Estimated by a model fitted to DFT

I41/amd WB(001) on I-4 ZnIn2Te4(100) was studied in surrogate r²SCAN+rVV10 (remark: this method failed a lab check: work of separation), where its W_sep equals 1.14 J m-2.
Within surrogate r²SCAN+rVV10, Pm-3m KMgH3(110) on Pbam Ca2SnO4(010) is found to have a W_sep of 1.52 J m-2.
Within surrogate r²SCAN+rVV10, a hexagonal titanium diboride (10-11)/orthorhombic RuAl2 (001) junction (remark: this method failed a lab check: work of separation) is found to have a W_sep of 3.21 J m-2.
Within surrogate r²SCAN+rVV10, Pbcn V2C(110) on I4/mcm Ta5Si3(110) is found to have a W_sep of 5.16 J m-2.
Within surrogate r²SCAN+rVV10, a tetragonal niobium tetratelluride (100)/cubic TiTc (110) junction is found to have a W_sep of 1.93 J m-2.
Within surrogate r²SCAN+rVV10, a cubic lanthanum tristannide (111)/cubic sodium sulfide (111) junction (remark: this method failed a lab check: work of separation) is found to have a W_sep of 0.33 J m-2.
an orthorhombic yttrium orthoaluminate (001)/tetragonal thallium tetrafluoroaluminate (001) junction was studied in surrogate r²SCAN+rVV10, where its W_sep equals 0.42 J m-2.
a cubic PdGa (110)/hexagonal niobium nitride (10-12) junction was studied in surrogate r²SCAN+rVV10, where its W_sep equals 3.32 J m-2.